Machine-learning estimates, not calculations

Crystal & Symmetry & Case & Theory & Remark & Result \\
\hline
garnet Y3Al5O12 & - & 0 state of mobile interstitial Cu & ML-r2SCAN & - & activation energy for migration 0.39 eV \\
wurtzite AlN & P63mc & B_Al-W_Al pair & surrogate HSE06 & - & Fermi-level-dependent binding energy at the valence band's top -0.19 eV \\
wurtzite GaN & P63mc & Ba_Ga-V_Ga complex & ML-estimated HSE06 & shallow levels aren't counted & E(+2/+1) − E_VBM 0.48 eV \\
α-quartz SiO2 & - & Ag_Si-Fe_Si complex & ML-predicted HSE06 & - & binding energy (positive if they attract) (Fermi level at the valence band's top) 0.44 eV \\
2H-WS2 & P63/mmc & F_S-Ga_W pair & ML-HSE06 & shallow levels aren't counted & energy of the -1/-2 transition above the valence band top 0.75 eV \\
monoclinic HfO2 & - & C_O–V_O pair in charge state +2 & ML-estimated r2SCAN & - & migration barrier 2.27 eV \\
Si2N2O & Cmc21 & interstitial F next to interstitial vanadium (V, which isn't a vacancy) & ML-estimated hybrid DFT (HSE06) & shallow levels aren't counted & charge-state transition level (-/2-) referenced to the VBM 5.54 eV \\
wurtzite BeO & - & Te in interstitial configuration in charge state +2 & ML-predicted r2SCAN & - & migration barrier 2.13 eV \\
alpha-quartz GeO2 & P3121 & nearest-neighbor pair of titanium at a germanium site and scandium substituting for germanium & ML-HSE06 & shallow levels aren't counted & distance of the 0/-1 level below the conduction band 3.59 eV \\
4H-SiC & P63mc & substitutional boron on the silicon sublattice next to a F_i interstitial & ML-HSE06 & - & pair binding energy for a Fermi level at the valence band's top 1.63 eV \\
β-Si3N4 & - & Te occupying one N site and one Ag atom in place of a host Si atom side by side & ML-HSE06 & shallow levels aren't counted & (0/-1) level measured from the valence band maximum 2.35 eV \\
zinc-blende GaAs & - & 1NN complex of a single C atom replacing As with the Mg-on-Ga substitution & ML-HSE06 & - & binding energy (positive if they attract) (C_As(-1) + Mg_Ga(-1) → C_As–Mg_Ga(-2)) -0.15 eV \\